## Mg3Pt2Cu in Cmmm, #65
ML-DFT (r2SCAN) results
formation energy per atom: -0.63 eV per atom

## Yb3Al5 in P63/mmc
ML-DFT (r2SCAN) results
formation energy per atom: -0.46 eV per atom

## Sr6TaNb3N8O4 in Cmce, #64
ML-DFT (r2SCAN) results
formation energy per atom: -1.99 eV per atom

## Rb6AsN in P3m1, #156
ML-r²SCAN+rVV10 results
formation energy per atom: -0.19 eV per atom

## Cu6AmO8Cl in Fm-3m, #225
ML-DFT (r2SCAN) results
formation energy per atom: -1.20 eV per atom

## BIr2 in Fm-3m
ML-r²SCAN+rVV10 results
formation energy per atom: -0.05 eV per atom

## Ti3RbCo2W2N7 in Cmcm
ML-DFT (r2SCAN) results
formation energy per atom: -0.95 eV per atom

## AgGaZrTe4 in C2, #5
ML-r²SCAN+rVV10 results
formation energy per atom: -0.54 eV per atom